Surrogate-model predictions for known or invented materials:

Calculations on NbAl3CoOsRu4 in F-43m with ML-DFT-r2SCAN yield a magnetic polarization J of 0.014 T.